Estimates, from a fitted model

Columns: ML-estimated Debye characteristic temperature [K]; ML-estimated melting point [K]; ML-estimated thermal conductivity λ [W/(cm K)]; ML-estimated highest phonon frequency [cm-1]; ML-estimated formation enthalpy per atom [eV per atom]
Ag0.48Pt0.52Te2, 186 1100 0.0110 168 -0.18
CaNiO5Y2, 447 2300 0.0303 760 -3.13
Hf0.08Ta0.92, 251 3000 0.329 188 -0.03
AlCd2Se5Y, 214 1300 0.0091 373 -1.19
ErNi4P2, 424 1700 0.115 395 -0.85
Hf2.85C0.15N4, 418 2500 0.0423 948 -1.71
LaSr0.35Ba0.65NiO4, 363 1800 0.0327 651 -2.69
Cu4TlY, 284 1200 0.0194 240 -0.23
B3Ni7, 505 1400 0.368 582 -0.26
Ce3Ni1.8522Pt0.0378Al7, 334 1400 0.067 360 -0.58
Mo5Si0.58P2.42, 441 2000 0.108 507 -0.49
Au0.82Ga0.18, 144 890 0.388 155 -0.06
B2EuNi2, 352 1600 0.147 624 -0.45
Nb0.03TaSe2, 201 1600 0.069 279 -0.90
Li0.88Nb3O1.1N2.9, 455 2100 0.179 699 -1.54
Zn0.83Mg0.17Se, 266 1600 0.0435 307 -0.97
Cd2Pb, 125 470 0.244 92.8 0.04
Ba0.85O0.1Ir3.9As12, 302 1600 0.0409 311 -0.53
As4Be3GaK3, 291 1300 0.0374 573 -0.49
Ba0.85As11.95Sb0.05Ir4, 308 1700 0.0480 296 -0.55
Ru2PdP2, 323 1600 0.138 469 -0.56
CaCe3Te6Se, 196 1600 0.0115 189 -1.61
WO1.7Cl1.3, 236 1000 0.056 892 -1.69
Hf0.38Ta0.62, 176 2500 0.178 173 -0.05